These calculated values have been blurred a little, so none is exact

crystal & space group & system & functional & remark & result \\
\hline
SnO & P4/nmm & interstitially diffusing Al, q = +3, tetragonal & approximate r2SCAN & The lowest form's or the saddle's largest moves, in the smaller cell and then in HSE06, add up to over 0.8 Å, so HSE06's value is less sure & diffusion barrier (within the (0 0 1) plane) 2.1 eV \\
cubic In2O3 & - & O monovacancy directly beside Ti at a site normally held by In & approximate HSE06 & - & binding energy in the neutral charge state -0.29 eV \\
β-Ga2O3 & - & substitutional germanium on the gallium sublattice beside aluminum in place of one gallium atom & approximate HSE06 & - & binding energy (positive if they attract) (Fermi level at the host's own trapped hole's level) -0.09 eV \\
rutile TiO2 & - & Mg on Ti's site next to interstitial H & approximate HSE06 & sensitive to the host's soft mode; the host may rearrange around Mg_Ti–H_i(+2); the host may rearrange around Mg_Ti–H_i(+1) & thermodynamic charge transition level (+2/+1) from the valence band 0.39 eV \\
HfSiO4 & I41/amd & Y-on-Hf substitution with substitutional Al on the Si site as its nearest neighbour & approximate HSE06 & the host may rearrange around Al_Si–Y_Hf(+1) & binding energy for Al_Si(+1) + Y_Hf(0) → Al_Si–Y_Hf(+1) 0.04 eV \\
wurtzite AlN & - & Be_Al-V_N complex & approximate HSE06 & at or just beyond a band edge in HSE06 & transition level above valence band (-1/-2) 5.66 eV \\
4H-SiC & - & interstitial F next to substitutional N on the C site & approximate HSE06 & - & binding energy when E_F lies at the valence band's top 0.04 eV \\
CaF2 & Fm-3m & Ca vacancy as a nearest neighbour of the Ca monovacancy & approximate HSE06 & v_Ca–v_Ca(-4) may not be converged & equilibrium binding energy at the conduction band's bottom -2.51 eV \\
bulk 2H-WS2 & - & Mo on the W sublattice with a vacancy left by a missing W atom as its nearest neighbour & approximate HSE06 & Mo_W–v_W(-3) may not be converged & ε(-2/-3) referenced to the valence band edge 1.34 eV \\
cubic BAs & - & nearest-neighbor pair of a Si_B substitution and an arsenic atom occupying a boron site & approximate HSE06 & - & +2/+1 thermodynamic level below the CBM 0.87 eV \\
zinc-blende ZnSe & - & vacancy of Se next to interstitial H & approximate HSE06 & at or just beyond a band edge in HSE06 & transition level above valence band (+3/+1) 0.51 eV \\
monoclinic HfO2 & P21/c & nearest-neighbour pair of the W_Hf substitutional defect and Ca substituting for Hf & approximate HSE06 & the host may rearrange around Ca_Hf–W_Hf(+3); the host may rearrange around Ca_Hf(0) & binding energy with the Fermi level at the host's own trapped hole's level 0.59 eV \\
sapphire (Al2O3) & - & 1NN complex of substitutional Mg on the Al site with the Mg_Al substitutional defect & approximate HSE06 & the host may rearrange around Mg_Al–Mg_Al(+2) & binding energy (positive if they attract) (Fermi level at the valence band's top) -0.19 eV \\
monoclinic ZrO2 & - & lanthanum replacing a zirconium atom paired with titanium in place of one zirconium atom & approximate HSE06 & the host may rearrange around La_Zr–Ti_Zr(+2); the host may rearrange around La_Zr(+1) & energy released by the reaction La_Zr(+1) + Ti_Zr(+1) → La_Zr–Ti_Zr(+2) 0.3 eV \\
Ge & Fd-3m & interstitial Ar in the 0 charge state, diamond-cubic & approximate HSE06 & - & migration enthalpy (in all three dimensions) 1.41 eV \\
zinc-blende GaAs & F-43m & Cu on Ga's site next to Zn on Ga's site & approximate HSE06 & - & binding energy of the -3 complex -0.28 eV \\
wurtzite GaN & - & F at a site normally held by N next to the V_Ga defect & approximate HSE06 & - & binding energy of the complex formed via F_N(+2) + v_Ga(-2) → F_N–v_Ga(0) 3.35 eV \\
wurtzite ZnO & P63mc & In atom occupying a Zn site paired with a missing Zn atom & approximate HSE06 & - & binding energy (attraction positive) for In_Zn(+1) + v_Zn(-1) → In_Zn–v_Zn(0) 0.96 eV \\
C & Fd-3m & C vacancy beside B on the C site & approximate HSE06 & - & transition level above valence band (-1/-2) 4.2 eV \\
bulk 2H-MoS2 & - & single C atom replacing S as a nearest neighbour of Cl at a site normally held by S & approximate HSE06 & - & location of ε(0/-1) above the valence band edge 0.84 eV \\
HfZrO4 & Pc & La on Hf's site next to interstitial H, an ordered alloy & approximate HSE06 & the host may rearrange around La_Hf–H_i(+2) & location of ε(+2/+1) above the valence band edge -0.06 eV \\
Al & Fm-3m & F migration by the interstitial mechanism, fcc & approximate r2SCAN & - & energy barrier for diffusion (excluding formation) (in all three dimensions) 0.49 eV \\
quartz (SiO2) & P3221 & C on O's site next to Ge on Si's site & approximate HSE06 & C_O–Ge_Si can rearrange into a lower defect & -1/-2 level, VBM-referenced 5.54 eV \\
rutile SnO2 & P42/mnm & V_O defect in the first coordination shell of Ga occupying one Sn site & approximate HSE06 & - & pair binding energy for a Fermi level at the conduction band's bottom 0.53 eV \\
silicon & - & Ti on interstitial sites with charge +1, unpaired electrons: 3 & approximate r2SCAN & - & migration barrier (in all three dimensions) 2.24 eV \\
rhombohedral LaAlO3 & - & N on O's site next to interstitial H & approximate HSE06 & the host may rearrange around N_O–H_i(+2) & energy of the +4/+2 transition above the valence band top 0.82 eV \\
cubic Sc2O3 & Ia-3 & N on O's site next to a vacancy of O & approximate HSE06 & - & complex binding energy, N_O(0) + v_O(+2) → N_O–v_O(+2) 0.44 eV \\
beta-Si3N4 & P63/m & Ti at a site normally held by Si adjacent to P substituting for Si & approximate HSE06 & - & binding energy of the pair in charge state +1 -0.24 eV \\
rock-salt MgO & - & B on Mg's site next to interstitial H & approximate HSE06 & at or just beyond a band edge in HSE06 & 0/-2 ionization level above the VBM 6.95 eV \\
zinc-blende ZnTe & - & Zr on interstitial sites in the +1 charge state, unpaired electrons: 3 & approximate r2SCAN & The search reached its limit of time before it had tried every likely hop, so a lower path is likelier than usual; If the spin changes on the way, to 1 unpaired electrons, the barrier in r2SCAN could be as low as 1.38 eV & migration barrier (in all three dimensions) 1.96 eV \\
GeO2 & P42/mnm & interstitial calcium diffusion, rutile, charge +2 & approximate HSE06 & - & migration barrier (along [0 0 1]) 0.2 eV \\